Within ML-r²SCAN0, Ba₃Cu₃Sc₄O₁₂ (space group I4/mcm) (remark: without LO-TO splitting) is found to have a highest-frequency Γ mode without LO–TO splitting of 749 cm⁻¹.